Wherever a method is named below, the value is a machine-learned estimate of what it would give, not a calculation or measurement. Some random noise has been added.

Turning to the nearest-neighbour pair of Mo on a host lattice site and Be on a host lattice site in Ge, the ML-HSE06 neutral-state binding energy amounts to 0.4 eV.
The ML-HSE06 number for the association energy (energy released on pairing, with all species neutral) of the Al interstitial and substitutional Mn on the Si site on neighbouring sites in SiGe (F-43m) is 2.75 eV.
The ML-HSE06 functional places the complex binding energy (sum of the two neutral formation energies minus that of the neutral pair) for a defect pair in SiGe (F-43m) with an extra N atom between lattice sites next to the Na-on-Ge substitution at 2.4 eV.
Here the attachment energy (one extra neutral interstitial joining a neutral cluster, positive if bound) for the complex formed when the Ag_i defect joins a vacancy whose nearest neighbours include three Sn in Ge is given by ML-HSE06 as 2.09 eV.
The ML-HSE06 prediction for the neutral-state binding energy of a single Nb atom replacing Si adjacent to one Ru atom in an interstitial position in SiGe, ordered as zinc blende (the real alloy is random) is about 1.55 eV.
Property: pair dissociation energy (energy needed to split the neutral pair into isolated neutral defects); system: Ta at an interstitial site immediately neighbouring interstitial S in Si; ML-HSE06 value: about 0.7 eV.
The ML-HSE06 functional places the binding energy (neutral pair relative to its separate neutral parts, positive if bound) for a substitutional Ru atom directly beside substitutional Mg on the Ge site in germanium at 0.88 eV.
The ML-HSE06 result for the binding energy (drop in energy from two distant neutral defects to one neutral pair) of SiGe (F-43m) with Mn on the Ge sublattice sitting right next to substitutional vanadium on the Ge site is 1.3 eV.
The entry for the Mo-on-Si substitution in the first coordination shell of one C atom in place of a host Si atom in silicon records the ML-HSE06 pair stabilization energy (energy saved by combining two neutral defects into a neutral complex) as about 0.84 eV.
For B occupying one Si site immediately neighbouring the Sc_Si substitutional defect in silicon, the binding energy (neutral pair relative to its separate neutral parts, positive if bound) expected from ML-HSE06 is about 1.0 eV.
Estimated interstitial trapping energy for germanium containing a single S interstitial attached to the dopant-decorated vacancy Se3V (remark: all defects neutral) (ML-HSE06): 1.69 eV.
For an interstitial H atom bound to a cluster of four Mg substituted next to a vacancy in silicon (remark: all defects neutral), ML-HSE06 gives the stepwise interstitial binding energy as 2.7 eV.
This section concerns a pair of adjacent defects in SiGe, ordered as zinc blende (the real alloy is random) comprising Be on the Si sublattice and the N-on-Ge substitution, whose defect binding energy (pair and separate parts all uncharged, positive means bound) in ML-HSE06 is 2.02 eV.
In ML-HSE06, the pair dissociation energy (energy needed to split the neutral pair into isolated neutral defects) associated with Ta substituting for Ge with a substitutional Ga atom as its nearest neighbour in Ge is 0.5 eV.
Here the pair binding strength (energy by which the neutral pair lies below its separate neutral constituents) for a complex of vanadium at a site normally held by Si and Pt at an interstitial site at nearest-neighbour separation in SiGe (F-43m) is given by ML-HSE06 as 1.8 eV.
For the La-on-Ge substitution and the S interstitial in adjacent positions in the SiGe (F-43m) lattice, the ML-HSE06 pair dissociation energy (energy needed to split the neutral pair into isolated neutral defects) is 1.9 eV.
Entry for the Mo_i defect trapped by the C3V cluster in silicon: ML-HSE06 trap binding energy (last interstitial only, all species neutral, positive if trapped) = about 3.47 eV.
The ML-HSE06 prediction for the interstitial detachment energy (cost of moving the added interstitial far from the cluster, all species neutral) of a vacancy whose nearest neighbours include four S in Ge with a single Nb interstitial attached is 2.2 eV.
